| Compound | Symmetry | Case | Functional | Remark | Result |
|---|---|---|---|---|---|
| Sn6Te4SO | Immm | - | ML-r2SCAN+rVV10 | - | bare plasma frequency ωpl 1.17 eV |
| Li7Br8 | C2/m | - | ML-r2SCAN+D4 | without LO-TO splitting | ω_max(Γ) 326 cm-1 |
| BaInSbTe | R3m | chromium substitutional on indium, defect formation energy minimized over growth conditions | ML-r2SCAN+rVV10 with HSE06 band edges | further charges may be stable | formation energy with the Fermi level at midgap 1.33 eV |
| Y in Ru at 600 K | - | - | ML-DFT-r2SCAN | - | intergranular segregation free energy -1.12 eV |
| film of VB on InGaP2(001) | - | - | ML-DFT-r2SCAN | - | γ_int 1.58 J/m² |
| monolayer GaS on NiSi2(111) | - | - | ML-r2SCAN+rVV10 with HSE06 band edges | this method failed a lab check | Schottky barrier to the conduction band 0.97 eV |
| BiGaTeO6 | P312 | carbon substitutional on bismuth | ML-r2SCAN with HSE06 band edges | further charges may be stable | trap level Et − Ev (0/-1) 1.95 eV |
| Al3Ca on amorphous Al2O3 | - | - | ML-DFT-r2SCAN | a learned potential made the glass; this method failed a lab check | effective work function 3.38 eV |
| Sr6ZrO8 | Fm-3m | - | ML-DFT-r2SCAN | - | static dielectric constant ε0 14.1 |
| Rb2O(111)/Ti(0001) interface | - | - | ML-r2SCAN+rVV10 | this method failed a lab check | interfacial work of separation 0.45 J/m² |
| Ac2La3As2P3O20 | P-1 | - | ML-DFT-r2SCAN | - | r2SCAN high-frequency relative permittivity 3.29 |
| Pb3Hf2S7 | Pmm2 | - | ML-r2SCAN+rVV10 | - | electron band mass 0.70 m0 |
| Bi on InGaAs2(110) | - | - | ML-DFT-r2SCAN | - | γ_int 0.52 J/m² |
| Pm-3m BaNbO3(110) on Pca21 HfO2(100) | - | - | ML-r2SCAN+rVV10 with HSE06 band edges | this method failed a lab check | Schottky barrier to the conduction band 1.52 eV |
| BaRhF5 | C2/c | fluorine-site vacancy | ML-DD-RSH-CAM | further charges may be stable | trap level Et − Ev (0/-1) 5.42 eV |
| glassy scandium aluminum silicon oxide (Sc0.51Al0.26Si0.23O1.615) | - | - | an ML model of a learned potential | - | density 3.23 g/cm3 |
| Nb in hcp Co at 550 K | - | - | ML-DFT-r2SCAN | - | intergranular segregation free energy -0.49 eV |
| KMnBr3 | P63cm | - | ML-r2SCAN+U+rVV10 | - | electron band mass 8.9 m0 |
| La2Pt4SiAs3 | P-4m2 | - | ML-DFT-r2SCAN | - | heat of formation -1.04 eV atom⁻¹ |
| Sr7CaPd2O12 (10-14) | R32 | - | ML-r2SCAN+U | - | ionisation energy 3.60 eV |
| ScCdSnP3 | R3m | - | ML-r2SCAN+rVV10 | - | predicted bandgap energy 0.03 eV |
| ScMn2 | Fd-3m | - | ML-DFT-r2SCAN | without LO-TO splitting | ω_max(Γ) 290 cm-1 |
| Si with an Al0.9Si0.1N1.03 overlayer | - | - | ML-r2SCAN with hybrid band edges | a learned potential made the glass; this method failed a lab check | conduction band discontinuity (barrier for electrons) 0.94 eV |
| MoCr2MnTi2 | P4mm | neutral Mn vacancy, Mn-rich | ML-DFT-r2SCAN | - | formation energy 2.07 eV |